At the ML-HSE06 with spin–orbit coupling level, ZnSe/Hg0.375Zn0.625S0.6875Se0.3125 on AlAs0.875Sb0.125(001) (remark: this method failed a lab check) shows a valence band lineup (ZnSe measured from Hg0.375Zn0.625S0.6875Se0.3125) of 0.1 eV. At the ML-HSE06 with spin–orbit coupling level, an InP0.1875As0.8125/In0.625Al0.375As0.5Sb0.5 heterostructure grown on AlSb(001) (remark: this method failed a lab check) shows a valence band lineup (InAs0.8125P0.1875 measured from In0.625Al0.375As0.5Sb0.5) of -0.2 eV.